Estimates from a network trained on simulations for possibly hypothetical materials.

- Pm-3m ScPd3(110) on Pbam PbZrO3(001): ML-r2SCAN+rVV10 with HSE06 band edges (remark: this method failed a lab check) Schottky barrier to the conduction band 0.64 eV
- C2/m NbAs₂(001)/Fd3̄m C(110) interface, lattice match 2: ML-r2SCAN+rVV10 with HSE06 band edges (remark: this method failed a lab check) Schottky barrier to the conduction band 4.26 eV
- P6₃/mmc Hf(101̄0)/P3̄m1 HfS₂(0001) interface: ML-r2SCAN+rVV10 with HSE06 band edges (remark: this method failed a lab check) Schottky barrier to the conduction band 0.19 eV
- Pmmn TaNi₃(010)/R3m GeTe(112̄0) interface: ML-r2SCAN+rVV10 with HSE06 band edges (remark: this method failed a lab check) Schottky barrier to the conduction band 0.58 eV
- Pm3̄n Mo₃Si(111)/P2₁/c La₂SiO₅(100) interface: ML-r2SCAN+rVV10 with HSE06 band edges (remark: this method failed a lab check) Schottky barrier to the conduction band 2.02 eV
- Pnnm Zr₂Se(100)/Pnma GdScO₃(100) interface: ML-r2SCAN+rVV10 with HSE06 band edges (remark: this method failed a lab check; 4f levels left out) Schottky barrier to the conduction band 1.91 eV
- P4₂/mnm MoO₂(100)/Pa3̄ MgSe₂(100) interface: ML-r2SCAN+rVV10 with HSE06 band edges (remark: this method failed a lab check) Schottky barrier to the conduction band 2.05 eV
- Im-3m Ta(110) on F-43m DyNiSb(100): ML-r2SCAN+rVV10 with HSE06 band edges (remark: this method failed a lab check; 4f levels left out) Schottky barrier to the conduction band 0.16 eV
- Fm3̄m Ag(100)/Ia3̄ Sc₂O₃(110) interface: ML-r2SCAN+rVV10 with HSE06 band edges (remark: this method failed a lab check) Schottky barrier to the conduction band 2.38 eV
- P6₃/mmc Nd(0001)/P6₃mc CdS(101̄0) interface: ML-r2SCAN+rVV10 with HSE06 band edges (remark: this method failed a lab check; 4f levels left out) Schottky barrier to the conduction band -0.03 eV
- I4/mmm TiH₂(101)/P1̄ HfZrO₄(101) [baddeleyite (-101)] interface: ML-r2SCAN+rVV10 with HSE06 band edges (remark: this method failed a lab check) Schottky barrier to the conduction band 1.25 eV
- R3̄m PtCoO₂(0001)/P4mm PbTiO₃(100) interface: ML-r2SCAN+rVV10 with HSE06 band edges (remark: this method failed a lab check) Schottky barrier to the conduction band 0.73 eV
- Cmcm FeAl₆(100)/Pnma YAlO₃(001) interface: ML-r2SCAN+rVV10 with HSE06 band edges (remark: this method failed a lab check) Schottky barrier to the conduction band 2.84 eV
- Fm-3m YSe(100) on P63cm GdInO3(10-10): ML-r2SCAN+rVV10 with HSE06 band edges (remark: this method failed a lab check; 4f levels left out) Schottky barrier to the conduction band 0.03 eV
- Fddd TiSi₂(111)/Cmc2₁ ZrGeTe₄(010) interface: ML-r2SCAN+rVV10 with HSE06 band edges (remark: this method failed a lab check) Schottky barrier to the conduction band 0.43 eV
- Fm-3m NdS(100) on C2/c Bi2Se3O10(100): ML-r2SCAN+rVV10 with HSE06 band edges (remark: this method failed a lab check; 4f levels left out) Schottky barrier to the conduction band 0.85 eV